Rough figures, taken from calculations and perturbed at random.

Approximate HSE06 hybrid DFT puts the partition energy (inside In0.5Ga0.5As less inside InP) for S substituting for As or P at the In$_{0.5}$Ga$_{0.5}$As/InP(001) interface (1.43×10¹⁴/cm²) at 0.00 eV.
Approximate r2SCAN meta-GGA puts the partition energy (inside Si0.75Ge0.25 less inside Si) for the Si$_{0.75}$Ge$_{0.25}$/Si(001) heterojunction with Te on an interfacial Ge or Si site (1.69×10¹⁴/cm²) (remark: the alloy is an ordered stand-in) at 0.0 eV.
The value we adopt for the approximate r2SCAN meta-GGA partition energy (inside Si0.75Ge0.25 less inside Si) of the Si$_{0.75}$Ge$_{0.25}$/Si(001) heterojunction with Sn on an interfacial Ge or Si site (1.69×10¹⁴/cm²) (remark: the alloy is an ordered stand-in) is about 0.0 eV.
As for N in place of As or P at the interface of In0.5Ga0.5P on GaAs(001) (1.56×10¹⁴ per cm²), the partition energy (inside In0.5Ga0.5P less inside GaAs) with approximate r2SCAN meta-GGA comes out at -0.3 eV.
System: In in place of Ge or Si at the interface of Ge on Si(111) (1.95×10¹⁴ per cm²); functional: approximate r2SCAN meta-GGA; partition energy (inside Ge less inside Si): about -0.48 eV.
Using approximate HSE06 hybrid DFT, we find that the partition energy (inside Si0.5Ge0.5 less inside Si) for the Si$_{0.5}$Ge$_{0.5}$/Si(111) heterojunction with N on an interfacial Ge or Si site (1.95×10¹⁴/cm²) (remark: another sort of site lies lower; the alloy is an ordered stand-in) is 0.08 eV.
